Machine-learning estimates, not calculations

crystal	space group	case	theory	remark	result
4H-SiC	-	chromium at an interstitial site adjacent to chromium at an interstitial site (Cr_i–Cr_i)	surrogate HSE	shallow levels aren't counted	(0/+) charge transition level above the VBM 2.29 eV
HfO2	Pca21	Al on Hf's site next to In on Hf's site	ML-estimated HSE	shallow levels aren't counted	(2-/0) charge transition level above the VBM 1.44 eV